Output of a DFT surrogate for known or invented materials (not first-principles results)

1. Ag2SiTe3 (P21/c): ML-r²SCAN electronic dielectric constant 10.3
2. Mg2C (P-3m1): ML-optB86b-vdW E_f 0.14 eV/atom
3. CaCr2S4 (Fd-3m), neutral Cr vacancy, Cr-rich: ML-r²SCAN E_f 5.07 eV
4. copper(I) sulfide (Cu2S) (P43212), H interstitial (H_i): ML-HSE06 (remark: further charges may be stable) donor level (1+/0) above Ev 0.62 eV